crystal, symmetry, case, theory, phonon frequency below which 90% of the heat is carried [cm⁻¹]
rhombohedral CaNiO₃ (calcium nickel oxide), R3̄, at T = 300 K, ML-r2SCAN+U, 216
ZrOsBe4, F-43m, at 300 K, ML-DFT-r2SCAN, 207
rhombohedral As₆Mg₃Si₅, R3, at T = 300 K, ML-DFT-r2SCAN, 92
trigonal Rb₂NaCoH₆ (rubidium sodium cobalt hydride), P3̄m1, at T = 300 K, ML-DFT-r2SCAN, 129
CsCaSb, P4/nmm, at 300 K, ML-r2SCAN+rVV10, 132
triclinic CuF₁₂Sb₂, P1̄, at T = 300 K, ML-r2SCAN+rVV10, 207
tetragonal As₂GaO₈Sc, I4̄m2, at T = 300 K, ML-DFT-r2SCAN, 234
rhombohedral YBiCo₂O₆ (yttrium bismuth cobalt oxide), R3, at T = 300 K, ML-r2SCAN+U, 145
trigonal CuMgCoO₃ (copper magnesium cobalt oxide), P3m1, at T = 300 K, ML-r2SCAN+U, 286
monoclinic AsO₄RbZn, P2₁/c, at T = 300 K, ML-DFT-r2SCAN, 154
Mg3Nb2Te8, Cmce, at 300 K, ML-DFT-r2SCAN, 64.8
trigonal Ga₆FeZr₂S₁₄ (gallium iron zirconium sulfide), P3, at T = 300 K, ML-DFT-r2SCAN, 89
hexagonal BaN₇Si₄Tm, P6₃mc, at T = 300 K, ML-DFT-r2SCAN, 264
tetragonal BiLuOS₂, P4/nmm, at T = 300 K, ML-r2SCAN+rVV10, 283
monoclinic Cr₂F₇OY, P2₁/c, at T = 300 K, ML-r2SCAN+U, 201
triclinic Li₉Mn₁₀O₂₀ (lithium manganese oxide), P1̄, at T = 300 K, ML-r2SCAN+U, 256
orthorhombic AsCo₂CuO₅, Fmmm, at T = 300 K, ML-r2SCAN+U, 163
Ho3Hf2Mn6O16, P2/m, at 300 K, ML-r2SCAN+U, 180
monoclinic Tm₂Ta₃GaO₁₂ (thulium tantalum gallium oxide), Cm, at T = 300 K, ML-DFT-r2SCAN, 199
ZnGeAsP, Cc, at 300 K, ML-DFT-r2SCAN, 100
rhombohedral CdGe₃O₁₂TiZn₃, R3c, at T = 300 K, ML-r2SCAN+U, 225
triclinic B₇LiO₁₈Si₂Ti₂, P1̄, at T = 300 K, ML-DFT-r2SCAN, 286
La2NbO5, P42/m, at 300 K, ML-DFT-r2SCAN, 174
rhombohedral Zr₂FeNiSb₂ (zirconium iron nickel antimonide), R3m, at T = 300 K, ML-DFT-r2SCAN, 170
tetragonal Sr₂ZnCuO₄ (strontium zinc copper oxide), P4/mmm, at T = 300 K, ML-DFT-r2SCAN, 284
orthorhombic Y₂TiO₅ (yttrium titanium oxide), Cmc2₁, at T = 300 K, ML-DFT-r2SCAN, 206
triclinic BaScF₆ (barium scandium fluoride), P1̄, at T = 300 K, ML-DFT-r2SCAN, 280
rhombohedral CdIrF₆ (cadmium iridium fluoride), R3̄, at T = 300 K, ML-DFT-r2SCAN, 124
rhombohedral K₁₁Lu₇HgBr₃₄ (potassium lutetium mercury bromide), R3̄c, at T = 300 K, ML-r2SCAN+rVV10, 67.5
monoclinic HfAs₂O₇ (hafnium pyroarsenate), C2, at T = 300 K, ML-DFT-r2SCAN, 183
monoclinic GaInLu₂O₇Ra, C2/c, at T = 300 K, ML-DFT-r2SCAN, 165
tetragonal In₂S₄Sb, P4/nnc, at T = 300 K, ML-r2SCAN+rVV10, 100